Surrogate-model predictions

crystal, symmetry, system, method, result
zinc-blende gallium phosphide, -, interstitial fluorine paired with a selenium dopant on a phosphorus site, surrogate HSE, binding energy of the complex (> 0 is attractive) for (Se_{P}-F_{i})⁰ formed from Se_{P}⁺¹ + F_{i}⁻¹ 0.52 eV
h-BN, P63/mmc, As on B's site next to Ge on B's site, ML-HSE, binding energy of the complex (> 0 is attractive) for (As_{B}-Ge_{B})⁻¹ formed from As_{B}⁰ + Ge_{B}⁻¹ 0.61 eV